Estimates for ideal, clean interfaces

Q: What does ML-estimated r2SCAN+rVV10 give for a film of orthorhombic V3B4 (110) on monoclinic Co2Al9 (001)?
A: The ideal work of separation is 3.73 J/m^2.

Q: What does ML-estimated r2SCAN+rVV10 give for a film of L12 TmIn3 (110) on face-centered cubic Pt (100)?
A: The ideal work of separation is 4.11 J/m^2.

Task: estimate the ML-estimated r2SCAN+rVV10 result for a film of CuAu-type NbIr (100) on tetragonal TaAs (103).
Answer: ideal work of separation 3.6 J/m^2

Q: What does ML-estimated r2SCAN+rVV10 give for a film of cubic ZnSe (110) on tetragonal InGaP2 (112) [zincblende (110)]?
A: The ideal work of separation is 1.43 J/m^2.

Task: estimate the ML-estimated r2SCAN+rVV10 result for a film of Fe2P-type Pd2Si (0001) on cubic BP (111)A (remark: this method failed a lab check: work of separation).
Answer: ideal work of separation 2.55 J/m^2

Q: What does ML-estimated r2SCAN+rVV10 give for a film of hexagonal BaAgSb (10-10) on orthorhombic Ag2GeO3 (010)?
A: The ideal work of separation is 2 J/m^2.

Q: What does ML-estimated r2SCAN+rVV10 give for a film of cubic HfC (100) on trigonal BaMg2Sb2 (10-11) (remark: this method failed a lab check: work of separation)?
A: The ideal work of separation is 0.79 J/m^2.

Q: What does ML-estimated r2SCAN+rVV10 give for a film of body-centered cubic V (110) on antifluorite Rh2P (111)?
A: The ideal work of separation is 4.16 J/m^2.

Q: What does ML-estimated r2SCAN+rVV10 give for Pm-3m YbPd(110) on F-43m ZnS(110) (remark: this method failed a lab check: work of separation)?
A: The ideal work of separation is 1.37 J/m^2.

Q: What does ML-estimated r2SCAN+rVV10 give for a Zn (0001)/rhombohedral trifluoride-type AlF3 (10−10) stack (remark: this method failed a lab check: a work of adhesion's change between two substrates)?
A: The ideal work of separation is 0.2 J/m^2.

Task: estimate the ML-estimated r2SCAN+rVV10 result for a film of tetragonal YSi2 (001) on orthorhombic Sr2Ge (001) (remark: this method failed a lab check: work of separation).
Answer: ideal work of separation 1.36 J/m^2

Task: estimate the ML-estimated r2SCAN+rVV10 result for a film of hexagonal NiAs (10-11) on orthorhombic Sb2S3 (100) (remark: this method failed a lab check: work of separation).
Answer: ideal work of separation 0.75 J/m^2

Q: What does ML-estimated r2SCAN+rVV10 give for Pnma IrSi(011) on Cmcm CrB(010)?
A: The ideal work of separation is 3.91 J/m^2.

Task: estimate the ML-estimated r2SCAN+rVV10 result for P213 PtAl(110) on P4132 Nb3Al2C(110).
Answer: ideal work of separation 4.26 J/m^2

Task: estimate the ML-estimated r2SCAN+rVV10 result for a film of cubic K2O (111) on trigonal Ag2BaS2 (10-11).
Answer: ideal work of separation 0.63 J/m^2

Task: estimate the ML-estimated r2SCAN+rVV10 result for a film of hexagonal MgB2 (10-10) on orthorhombic YGe (010).
Answer: ideal work of separation 2.7 J/m^2

Q: What does ML-estimated r2SCAN+rVV10 give for a film of face-centered cubic Pd (110) on orthorhombic VB (010)?
A: The ideal work of separation is 4.68 J/m^2.

Task: estimate the ML-estimated r2SCAN+rVV10 result for a film of body-centered tetragonal Pa (101) on cubic YZn (110).
Answer: ideal work of separation 2.68 J/m^2

Q: What does ML-estimated r2SCAN+rVV10 give for a film of orthorhombic TiGe2 (111) on hexagonal Sc5Si3 (10-10)?
A: The ideal work of separation is 2.57 J/m^2.

Task: estimate the ML-estimated r2SCAN+rVV10 result for a film of cubic ErSb (100) on orthorhombic Nb2B3 (111).
Answer: ideal work of separation 1.99 J/m^2

Q: What does ML-estimated r2SCAN+rVV10 give for a film of body-centered cubic W (100) on CsCl-type HoRh (110)?
A: The ideal work of separation is 3.96 J/m^2.

Q: What does ML-estimated r2SCAN+rVV10 give for Pm-3n Nb3Ge(100) on Pm-3n Mo3Si(110)?
A: The ideal work of separation is 4.8 J/m^2.

Task: estimate the ML-estimated r2SCAN+rVV10 result for a film of orthorhombic MoGe2 (101) on SiO2 (110) (I-42d) (remark: this method failed a lab check: work of separation).
Answer: ideal work of separation 1.52 J/m^2

Q: What does ML-estimated r2SCAN+rVV10 give for a film of orthorhombic PbBr2 (100) on trirutile-type MgTa2O6 (100)?
A: The ideal work of separation is 0.51 J/m^2.